# Output of a DFT surrogate for possibly hypothetical materials

When cubic Ni6Ga2C (space group Fm-3m, cubic) is calculated with ML-DFT (r2SCAN), the plasmonic quality −ε1/ε2 at 633 nm is 0.31.